Calculated results with some random noise added

{"compound": "monoclinic HfO2", "space_group": "P21/c", "system": "O monovacancy directly beside F at a site normally held by O", "method": "approximate HSE06", "fixed-charge binding energy for F_O(+1) + v_O(-1) → F_O–v_O(0) [eV]": 0.2}
{"compound": "α-GaN", "system": "single Li atom replacing Ga and Mg on the Ga sublattice on neighbouring sites", "method": "approximate HSE06", "binding energy of the pair in charge state -1 [eV]": -0.14}
{"compound": "c-Si", "system": "Sn at a site normally held by Si paired with the H interstitial at nearest-neighbour distance", "method": "approximate HSE06", "binding energy (positive if they attract) (Sn_Si(0) + H_i(-1) → Sn_Si–H_i(-1)) [eV]": 0.22}
{"compound": "Al2O3", "space_group": "C2/m", "system": "interstitial N atom with charge -3, θ-phase", "method": "approximate r2SCAN", "migration energy (along [0 1 0]) [eV]": 1.06}
{"compound": "HfZrO4", "space_group": "Pc", "system": "N on O's site next to Ta on Hf's site, an ordered alloy", "method": "approximate HSE06", "energy released by the reaction N_O(+1) + Ta_Hf(+1) → N_O–Ta_Hf(+2) [eV]": 0.23}
{"compound": "wurtzite AlN", "system": "Ca on Al's site next to Y on Al's site", "method": "approximate HSE06", "fixed-charge binding energy (q = +1) [eV]": -0.15}
{"compound": "4H-SiC", "system": "substitutional Be on the Si site as a nearest neighbour of Ge on the Si sublattice", "method": "approximate HSE06", "binding energy associated with Be_Si(0) + Ge_Si(0) → Be_Si–Ge_Si(0) [eV]": 0.06}
{"compound": "β-Ga2O3", "system": "F on O's site next to Li on Ga's site", "method": "approximate HSE06", "binding energy in the neutral charge state [eV]": 3.79}